Estimates for ideal, clean interfaces

compound & functional & remark & result \\
\hline
Pm-3m NdCd(110) on R-3 MgTiO3(01-12) & ML-estimated r2SCAN+rVV10 & this method failed a lab check: work of separation & work of interfacial separation 1.4 J/m^2 \\
A15 W(100) on a RuAl(111) substrate & ML-estimated r2SCAN+rVV10 & - & work of interfacial separation 5.9 J/m^2 \\
Pt(111) coating on Mo$_{2}$N(101) & ML-estimated r2SCAN+rVV10 & this method has passed no lab check, and failed one on pairs that react & work of separation (WoS) 4 J/m^2 \\
P-3m1 La2O2S(0001) on Fm-3m CaS(100) & ML-estimated r2SCAN+rVV10 & - & work of interfacial separation 0.6 J/m^2 \\
Pd$_{4}$S(001) on a Ti$_{3}$Se$_{4}$(10$\bar{1}$0) substrate & ML-estimated r2SCAN+rVV10 & - & work of interfacial separation 2.4 J/m^2 \\
NiAl(110) on Al-ended V2AlC(0001) (211 MAX structure) & ML-estimated r2SCAN+rVV10 & this method has passed no lab check, and failed one on pairs that react & work of separation (WoS) 3.1 J/m^2 \\
Sm(0001) on a Ta$_{2}$C(0001) substrate & ML-estimated r2SCAN+rVV10 & - & work of interfacial separation 3.4 J/m^2 \\
P4/mmm Sr2Nb5O9(001) on R-3m KYS2(0001) & ML-estimated r2SCAN+rVV10 & this method failed a lab check: work of separation & work of interfacial separation 0.4 J/m^2 \\
P4132 Ta3Al2C(100) on Fd-3m Lu2Ti2O7(100) & ML-estimated r2SCAN+rVV10 & this method failed a lab check: work of separation & work of interfacial separation 2.1 J/m^2 \\
P-3m1 Ni2In3(0001) on Pm-3m TiTc(110) & ML-estimated r2SCAN+rVV10 & - & work of interfacial separation 2.7 J/m^2 \\
Ta$_{2}$Si(112) on a GeSb$_{2}$Te$_{4}$(0001) substrate & ML-estimated r2SCAN+rVV10 & this method failed a lab check: work of separation & work of interfacial separation 2.1 J/m^2 \\
R-3m KErTe2(10-14) on Pm-3m Ca3SnO(110) & ML-estimated r2SCAN+rVV10 & - & work of interfacial separation 0.8 J/m^2 \\